Machine-learning estimates, not calculations

ML-r2SCAN+rVV10 predicts that Ta2Ni (211) (I4/mcm) on Nb5Te4 (100) (I4/m) has a work of separation of 1.94 J/m².
ML-r2SCAN+rVV10 gives Nb3Si2 (100) (P4/mbm) on GeO2 (10-11) (P3_121) (remark: this method failed a lab check: work of separation) a work of separation of 2.88 J/m².
ML-r2SCAN+rVV10 gives the CuZn (110)/rock salt-structured SrO (110) interface (remark: this method failed a lab check: a work of adhesion's change between two substrates) a work of separation of 1.32 J/m².
ML-r2SCAN+rVV10 predicts that Fm-3m Co2FeGa(100) on P42/mnm RuO2(110) has a work of separation of 3.71 J/m².